All values below are estimates from a machine-learned model of what the named method would give, not calculations or measurements. Some random noise has been added.

When Zr5Ge3 on Ge(110) with interstitial B at the interface (remark: an idealized interface) is treated with estimated r2SCAN, the segregation energy per dopant atom is -3.76 eV.
Going by estimated r2SCAN, the segregation energy (energy change on moving the dopant from inside the semiconductor to its most stable interface site) for substitutional N placed at the HfSi2 (C49)-on-Ge(001) interface (remark: an idealized interface) should be -3.4 eV.
Next is the Tl/SiGe(110) heterointerface hosting a single Zr interstitial (remark: an idealized interface), where estimated r2SCAN puts the segregation energy (dopant energy at the best interface site minus that inside the semiconductor) at about -1.8 eV.
For the interface segregation energy for an extra Nb atom between lattice sites at the junction of Mo and Si(111) (remark: an idealized interface), the estimated r2SCAN value is -2.5 eV.
Note that the estimated r2SCAN best-site segregation energy (interface minus semiconductor interior) for an interstitial Au atom at the plane of contact between Mo3Ga and Si(110) (remark: an idealized interface) is -2.3 eV.
Question: For one Na atom in an interstitial position at an interface site in the NiZn/Si(001) stack (remark: an idealized interface), what is the interfacial dopant segregation energy in estimated r2SCAN? Answer: -1.76 eV.
The estimated r2SCAN value of the segregation energy per dopant atom for B substituting for Si located at the Si(001)/Ta2Ni boundary (remark: an idealized interface) is -1.04 eV.
The solute segregation energy (energy with the dopant at its preferred interface site less that with it in the semiconductor) for the Ag_i defect at the Si(110) face beneath a layer of VPt2 (relaxed from COD 1538092) (remark: an idealized interface), according to estimated r2SCAN, is about -2.39 eV.
Using estimated r2SCAN, we find that the segregation energy (final minus initial energy as the dopant leaves the semiconductor interior for the best interface site) for the Ti3Cu4 (relaxed from COD 1525233)/Si(110) interface with one Zr atom in an interstitial position (remark: an idealized interface) is -2.8 eV.
For a system consisting of substitutional P on the Ge site at the interface of Ge(001) with an overlayer of Bi (arsenic type) (remark: an idealized interface), the estimated r2SCAN segregation energy (negative when the best interface site is more stable than a site inside the semiconductor) is -0.66 eV.
As for substitutional Bi on the Si site sitting between the VGe2 film and the Si(110) surface (remark: an idealized interface), the interfacial segregation energy (energy at the preferred interface site, taking the semiconductor interior as zero) with estimated r2SCAN comes out at about -1.0 eV.
Based on estimated r2SCAN, the segregation energy per dopant atom for Mo at an interstitial site at the Si(110) face beneath a layer of TaGe2 (CrSi2 type) (remark: an idealized interface) is estimated at about -2.47 eV.
At the estimated r2SCAN level, the segregation energy (final minus initial energy as the dopant leaves the semiconductor interior for the best interface site) for an extra Cr atom between lattice sites at the Si(111) face beneath a layer of RhSn2 (relaxed from COD 1523795) (remark: an idealized interface) is -1.5 eV.
